Estimates for ideal, clean interfaces

RbTbSe2(10-14)/As2Te3(001) interface by surrogate r2SCAN+rVV10 → work of separation 0.34 J/m²
PtAl(110)/AlAs(110) interface by surrogate r2SCAN+rVV10 (remark: this method failed a lab check: work of separation) → work of separation 1.84 J/m²
Tl(0001)/GaSb(110) interface by surrogate r2SCAN+rVV10 (remark: this method failed a lab check: work of separation) → work of separation 0.59 J/m²
Fm-3m HfN(100) on I4/mmm TiH2(112) by surrogate r2SCAN+rVV10 → work of separation 1.88 J/m²
P4/mmm Ba2Nb5O9(001) on P42/nmc ZrO2(001) by surrogate r2SCAN+rVV10 (remark: this method failed a lab check: work of separation) → work of separation 1.37 J/m²
Co2FeAl(100)/Ta2Si(101) interface by surrogate r2SCAN+rVV10 → work of separation 4.39 J/m²
TbMg(100)/GdTaO4(001) interface by surrogate r2SCAN+rVV10 (remark: this method failed a lab check: work of separation) → work of separation 2.13 J/m²
P4/mbm Ta3B2(100) on P63/mmc Be(0001) by surrogate r2SCAN+rVV10 → work of separation 4.31 J/m²
Pm-3m CoAl(111) on Cmcm AgCuS(100) by surrogate r2SCAN+rVV10 (remark: this method failed a lab check: work of separation) → work of separation 2.7 J/m²
ZnAl2Te4(100)/SiSe2(110) interface by surrogate r2SCAN+rVV10 → work of separation 0.18 J/m²
CuInS2(110)/SrTa2O6(001) interface by surrogate r2SCAN+rVV10 → work of separation 0.53 J/m²
Zr5Si3(10-10)/ZrTe3(10-1) interface by surrogate r2SCAN+rVV10 → work of separation 2.48 J/m²
CoAl(110) on GeO2(0001) (quartz structure) by surrogate r2SCAN+rVV10 (remark: this method failed a lab check: a work of adhesion's change between two substrates) → work of separation 0.41 J/m²
AlB2-type YSi2(10-11)/TiAl(110) interface by surrogate r2SCAN+rVV10 → work of separation 2.48 J/m²
TiH2(101)/NiSi(011) interface by surrogate r2SCAN+rVV10 → work of separation 2.37 J/m²
Au(111)/Bi2GeO5(100) interface by surrogate r2SCAN+rVV10 (remark: this method failed a lab check: work of separation) → work of separation 0.68 J/m²